Learned estimates of DFT results for materials that may not exist

Compound, Functional, Remark, φ_Bn [eV]
ZrSi2 on ZnO(0001), ML-r²SCAN with HSE06 band edges, this method failed a lab check, -0.8